Estimates for ideal, clean interfaces

| Formula | Theory | Remark | Interface separation energy [J/m²] |
|---|---|---|---|
| film of platinum monogermanide (011) on antimony telluride (0001) | estimated r2SCAN+rVV10 | this method failed a lab check: work of separation | 0.5 |
| P4/mbm V3B2(110) on F-43m TiNiSn(110) | estimated r2SCAN+rVV10 | this method failed a lab check: work of separation | 4.6 |
| film of tantalum(110) on hafnium tritelluride (001) | estimated r2SCAN+rVV10 | - | 2.1 |
| film of tungsten trioxide (001) on Cu₂HgSiTe₄(001) | estimated r2SCAN+rVV10 | - | 0.3 |
| P63/mmc Ti2AlN(0001) on Fdd2 Au2O3(010) | estimated r2SCAN+rVV10 | this method failed a lab check: work of separation | 8.4 |
| film of yttrium tetraboride (001) on lanthanum niobate (110) | estimated r2SCAN+rVV10 | this method failed a lab check: work of separation | 2.3 |
| film of MgAg(100) on dihafnium silicide (101) | estimated r2SCAN+rVV10 | - | 2.6 |
| Pm-3m LaMg(110) on R-3m Cs2O(10-14) | estimated r2SCAN+rVV10 | this method failed a lab check: work of separation | 0.9 |
| film of protactinium nitride (100) on CuAu(110) | estimated r2SCAN+rVV10 | - | 2.6 |
| film of Ru₂Si(010) on manganese titanate (10-14) | estimated r2SCAN+rVV10 | this method failed a lab check: work of separation | 1.6 |
| film of YGe(001) on calcium sulfide (100) | estimated r2SCAN+rVV10 | this method failed a lab check: work of separation | 0.9 |
| film of TaRu(111) on SrAgP(0001) | estimated r2SCAN+rVV10 | this method failed a lab check: work of separation | 3.4 |
| Fm-3m Al(100) on R-3m Ba3As2O8(01-15) | estimated r2SCAN+rVV10 | this method failed a lab check: work of separation | 0.8 |
| film of gold(110) on scandium antimonide (100) | estimated r2SCAN+rVV10 | - | 1.7 |
| film of niobium arsenide (001) on Pt₂Ge(10-10) | estimated r2SCAN+rVV10 | - | 4.4 |
| film of HgCdTe₂(001) [zincblende (100)] on potassium chloride (100) | estimated r2SCAN+rVV10 | - | 0.3 |